Values estimated by a neural network.

Compound  Symmetry  Case  Theory  Remark  Ionisation energy [eV]
NdBi2O4Cl(114) surface  P4/mmm  from the bulk band edges  ML-DFT-HSE06  4f levels left out  6.25
MgMo2S4(010) surface  Pnnm  from the bulk band edges  ML-DFT-HSE06  -  3.11
Li2B2Se5  C2/c  (11-1) surface, from the bulk band edges  ML-DFT-HSE06  -  5.62
SiCuCl(112) surface  P4/nmm  from the bulk band edges  ML-DFT-HSE06  -  5.48
CaUCd2O6(100) surface  Imm2  from the bulk band edges  ML-DFT-r2SCAN  -  5.99
perovskite lutetium chromite(019) surface  -  from the bulk band edges  ML-r2SCAN+U  -  5.71
RhSbO4  P-1  (02-1) surface, from the bulk band edges  ML-DFT-HSE06  -  7.41
BaBi2Sb2O9(100) surface  Cmc21  from the bulk band edges  ML-r2SCAN+rVV10  -  7.56
Sr3Mg2C2P4(10-11) surface  P-3m1  from the bulk band edges  ML-DFT-r2SCAN  -  2.96
C8H8At2CoP2S2  C2/c  (010) surface, from the bulk band edges  ML-DFT-HSE06  -  5.82
Cd3O2F2(001) surface  P21/c  from the bulk band edges  ML-DFT-r2SCAN  -  6.48
zinc pyrovanadate(011) surface  C2/c  from the bulk band edges  ML-DFT-r2SCAN  -  7.63